Surrogate-model predictions

Compound; Theory; Remark; Result
TiO₂ (112) (I4₁/amd) with an YbHg (110) overlayer; estimated r2SCAN+rVV10; this method failed a lab check: work of separation; interface separation energy 1.64 J m-2
NiAl(110) on RhSi(001) (FeSi structure); estimated r2SCAN+rVV10; this method has passed no lab check, and failed one on pairs that react; work of interfacial separation per unit area 2.98 J m-2
Ir(111) on C(110) (diamond structure); estimated r2SCAN+rVV10; this method failed its lab check; work of interfacial separation per unit area 4.67 J m-2
Cu₃Sn (001) with an YP (100) overlayer; estimated r2SCAN+rVV10; -; interface separation energy 0.98 J m-2
R-3m B13C2(0001) on Im-3m Na(111); estimated r2SCAN+rVV10; -; interface separation energy 1.94 J m-2
MgCl₂ (0001) with a FeRh (100) overlayer; estimated r2SCAN+rVV10; this method failed a lab check: work of separation; interface separation energy 0.47 J m-2
YSF (0001) with an YPt₃ (100) overlayer; estimated r2SCAN+rVV10; this method failed a lab check: work of separation; interface separation energy 1.36 J m-2
AlGaN₂ (100) [wurtzite (11-20)] with a WN (0001) overlayer; estimated r2SCAN+rVV10; this method failed a lab check: work of separation; interface separation energy 4.4 J m-2
P-421c Pd4Se(001) on Im-3m Cr(100); estimated r2SCAN+rVV10; -; interface separation energy 3.93 J m-2
P63/mmc ZrNi3(0001) on P63/mmc Nb2AlC(0001); estimated r2SCAN+rVV10; -; interface separation energy 4.8 J m-2
PtAs₂ (100) with a SnF₃ (100) overlayer; estimated r2SCAN+rVV10; -; interface separation energy 0.5 J m-2
YPd₃ (100) with a PtSn₂ (111) overlayer; estimated r2SCAN+rVV10; -; interface separation energy 2.55 J m-2
PtGe₂ (110) with a PdHg (111) overlayer; estimated r2SCAN+rVV10; -; interface separation energy 2.25 J m-2
Cs₂HgO₂ (001) with a BP (110) overlayer; estimated r2SCAN+rVV10; -; interface separation energy 0.4 J m-2
I4/mcm Pt3Ge(101) on P63/mmc Ti2AlC(0001); estimated r2SCAN+rVV10; -; interface separation energy 5.19 J m-2
Im-3m Fe(110) on I-42m Cu2ZnGeSe4(101); estimated r2SCAN+rVV10; this method failed a lab check: work of separation; interface separation energy 2.57 J m-2